Estimates, from a fitted model

Columns: ML-estimated Debye temperature Θ_D [K]; ML-estimated average volume per atom [Å³]; ML-estimated Young's modulus [gigapascals]
RhGaMn2: 360, 13.88, 180
Zn2O: 290, 14.00, 67
Li2BaGeTe4: 170, 31.1, 31
GaGd2: 210, 26.7, 74
Bi2LiTi4 (I4/mcm): 240, 19.55, 100
SnMgAs2: 270, 27.1, 60
Li1.1Mg4.9: 410, 22.5, 44
Pt1.9Fe0.1GeC: 260, 13.70, 170
EuNi2Hg20: 110, 22.5, 34
SnIr2Y: 260, 18.30, 170
Li8Co2Ge2Os2S15: 300, 18.47, 57
YSi3 (Pm-3m): 410, 17.34, 110
HfSbIr: 270, 20.3, 200
C6H7O6Br13 (P-1): 160, 18.99, 13
Ga2TiSb2: 290, 21.8, 120
MgGa13: 270, 18.73, 69
LuCoCu4: 300, 13.91, 140
SrCu0.75Pd0.25Ge3: 290, 20.2, 90
BaAgO: 210, 22.7, 61
EuCu0.7O0.3Bi: 170, 25.4, 64
In0.98Hg0.02 (I4/mmm): 110, 26.0, 17
IrTa3: 330, 16.82, 330
BaCuS2: 270, 22.9, 62
SbMo2S4: 280, 19.93, 80
GaDyGe: 290, 20.2, 120
Al0.998Mg0.002O2: 950, 8.93, 340
Ni3Li4As4Se2S12: 270, 20.3, 42
BaCaPb0.99Al0.01: 170, 38.3, 39
W5SiC2: 390, 12.42, 370
Ni0.9Co0.1: 460, 10.92, 230
Ta2Ni6Bi3BRh: 220, 15.20, 130
W3Zr5: 240, 20.2, 120